Task: estimate the ML-DFT (r2SCAN) result for Sc₃Nb/HfSiO₄ (remark: a learned potential made the glass).
Answer: unrelaxed Wad 3.52 J m-2

Q: What does ML-DFT (r2SCAN) give for AuLa on amorphous ZrO2 with 2 O/nm² between them (remark: a learned potential made the glass)?
A: The unrelaxed Wad is 3.63 J m-2.

Task: estimate the ML-DFT (r2SCAN) result for largely disordered BaTi/ZrO₂ (remark: a learned potential made the glass).
Answer: unrelaxed Wad 3.59 J m-2

Q: What does ML-DFT (r2SCAN) give for largely disordered Ca₃Ba/HfO₂ (remark: a learned potential made the glass)?
A: The unrelaxed Wad is 2.89 J m-2.

Task: estimate the ML-DFT (r2SCAN) result for Lu₃Ta/ZrO₂ (remark: a learned potential made the glass).
Answer: unrelaxed Wad 4.73 J m-2

Q: What does ML-DFT (r2SCAN) give for Co₃Bi/SiO₂ (remark: a learned potential made the glass)?
A: The unrelaxed Wad is 0.04 J m-2.

Task: estimate the ML-DFT (r2SCAN) result for largely disordered AuRu on amorphous ZrO2 (remark: a learned potential made the glass).
Answer: unrelaxed Wad 1.16 J m-2

Task: estimate the ML-DFT (r2SCAN) result for crystalline Zr₃AlN₄/Al₂O₃, interfacial oxygen 7 nm⁻² (remark: a learned potential made the glass).
Answer: unrelaxed Wad 4.31 J m-2

Task: estimate the ML-DFT (r2SCAN) result for crystalline Mo₃AlC₄/ZrO₂ (remark: a learned potential made the glass).
Answer: unrelaxed Wad 2.30 J m-2

Task: estimate the ML-DFT (r2SCAN) result for Ga₃La/HfSiO₄, interfacial oxygen 7 nm⁻² (remark: a learned potential made the glass).
Answer: unrelaxed Wad 2.04 J m-2

Task: estimate the ML-DFT (r2SCAN) result for crystalline Ga₃Ag/HfSiO₄, interfacial oxygen 7 nm⁻² (remark: a learned potential made the glass).
Answer: unrelaxed Wad 2.02 J m-2

Q: What does ML-DFT (r2SCAN) give for crystalline MnScN₂/HfO₂ (remark: a learned potential made the glass)?
A: The unrelaxed Wad is 1.99 J m-2.